amorphous As87Al13 oxynitride with 17% N was studied in an ML model of a learned potential, where its density ρ equals 3.77 g/cm³. Within an ML model of a learned potential, non-crystalline silicon tantalum aluminum oxide (Ta/(Si+Ta+Al) = 0.2, Al/(Si+Ta+Al) = 0.2) is found to have a density ρ of 3.25 g/cm³.